Machine-learning estimates, not calculations

## P$\bar{3}$m1 SrMg$_2$Bi$_2$(0001) deposited on P2$_1$ Te$_2$O$_5$(100)
ML-r2SCAN+rVV10 results
W$_{sep}$: 2.51 J m⁻²

## P63/mmc SrCuAs(10-10) on R-3m KNdS2(10-14)
ML-r2SCAN+rVV10 results
W$_{sep}$: 1.04 J m⁻²

## Pm$\bar{3}$n W(111) deposited on Fm$\bar{3}$m LaH$_2$(111)
ML-r2SCAN+rVV10 results
W$_{sep}$: 3.15 J m⁻²

## Zn(0001) deposited on TaC(110) (rock salt type)
ML-r2SCAN+rVV10 results
remark: this method has passed no lab check, and failed one on pairs that react
W$_{sep}$: 2.82 J m⁻²

## I4/m Hf$_5$Te$_4$(110) deposited on Fm$\bar{3}$m NaCl(100)
ML-r2SCAN+rVV10 results
remark: this method failed a lab check: work of separation
W$_{sep}$: 0.41 J m⁻²

## Fd$\bar{3}$m PrMg$_2$(110) deposited on Pbcn Rh$_2$S$_3$(010)
ML-r2SCAN+rVV10 results
remark: this method failed a lab check: work of separation
W$_{sep}$: 3.21 J m⁻²

## Pmn2$_1$ Ag$_3$PS$_4$(010) deposited on Cmcm La$_3$TaO$_7$(110)
ML-r2SCAN+rVV10 results
W$_{sep}$: 0.81 J m⁻²

## P6/mmm TiB$_2$(10$\bar{1}$2) deposited on P$\bar{3}$m1 Mg$_3$Sb$_2$(10$\bar{1}$1)
ML-r2SCAN+rVV10 results
remark: this method failed a lab check: work of separation
W$_{sep}$: 1.85 J m⁻²

## Cmcm FeAl$_6$(001) deposited on Im$\bar{3}$m W(110)
ML-r2SCAN+rVV10 results
W$_{sep}$: 4.52 J m⁻²

## Sc(0001) deposited on BaO(001) (rock salt type)
ML-r2SCAN+rVV10 results
remark: this method failed a lab check: a work of adhesion's change between two substrates
W$_{sep}$: 1.33 J m⁻²

## Cm ScAl$_3$N$_4$(010) [wurtzite (11-20)] deposited on Pbcn Rh$_2$O$_3$(100)
ML-r2SCAN+rVV10 results
W$_{sep}$: 3.6 J m⁻²

## Pm-3m ZrRu(111) on P63/mmc SrIn2P2(0001)
ML-r2SCAN+rVV10 results
remark: this method failed a lab check: work of separation
W$_{sep}$: 3.32 J m⁻²